Learned estimates of DFT results for possibly hypothetical materials (not calculations).

formula	symmetry	case	theory	remark	result
tetragonal Sc6Y2O11	#107	-	ML-DFT-r2SCAN	-	Drude plasma energy ħΩ_p 2.12 eV
tetragonal MgFe2O4	#88	substitutional Al impurity at the Mg site	ML-r²SCAN with HSE06 band edges	further charges may be stable	donor level (0/1+) above E_v 3.12 eV
orthorhombic Au2Zn5	#72	neutral Zn monovacancy, Zn-rich	ML-DFT-r2SCAN	-	formation enthalpy 0.24 eV
film of a-Al0.9Nd0.1O0.91N0.39 on GaN	-	-	ML-r²SCAN with hybrid band edges	a learned potential made the glass; this method failed a lab check; 4f levels left out	conduction band discontinuity ΔE_c (positive if higher in the insulator) 1.90 eV